Estimated by a model fitted to DFT

hexagonal Ti₃Se₄(101̄0) on a bcc chromium(110) substrate
functional: ML-predicted r2SCAN+rVV10
work of separation: 2.03 J/m^2

NaCl-type terbium monotelluride (100) on an orthorhombic GaO₂H(100) substrate
functional: ML-predicted r2SCAN+rVV10
remark: this method failed a lab check: work of separation
work of separation: 0.88 J/m^2

CuZn(110) bonded to sodium oxide (111)
functional: ML-predicted r2SCAN+rVV10
remark: this method failed a lab check: a work of adhesion's change between two substrates
work of separation: 0.74 J/m^2

Al₃Sc(111) bonded to strontium fluoride (111)
functional: ML-predicted r2SCAN+rVV10
remark: this method failed a lab check: a work of adhesion's change between two substrates
work of separation: 0.43 J/m^2

hexagonal scandium diboride (101̄1) on a cubic gallium antimonide (111)A substrate
functional: ML-predicted r2SCAN+rVV10
remark: this method failed a lab check: work of separation
work of separation: 1.72 J/m^2

hexagonal thulium(0001) on a cubic titanium carbide (100) substrate
functional: ML-predicted r2SCAN+rVV10
work of separation: 3.05 J/m^2

Pm-3m AuZn(100) on Pmmn Ag3Sn(021)
functional: ML-predicted r2SCAN+rVV10
work of separation: 2.12 J/m^2

P63/mmc Ti3SiC2(10-12) on Fm-3m Al(100)
functional: ML-predicted r2SCAN+rVV10
work of separation: 2.78 J/m^2